Surrogate-model predictions for real and hypothetical materials (not calculations):

| Compound | Theory | Remark | n-SBH [eV] |
|---|---|---|---|
| arsenic(0001)/single-layer titanium trisulfide contact | ML-r2SCAN+rVV10 with HSE06 band edges | this method failed a lab check | 0.28 |